Estimated by a model fitted to DFT

1. β-Ga2O3, As_Ga-Ca_Ga pair: surrogate HSE06 binding energy (positive if they attract) (As_Ga(+2) + Ca_Ga(0) → As_Ga–Ca_Ga(+2)) 0.54 eV
2. HfO2 (space group Pca21), complex of the Li interstitial and Sc occupying one Hf site at nearest-neighbour separation: surrogate HSE06 binding energy in the neutral charge state 5.35 eV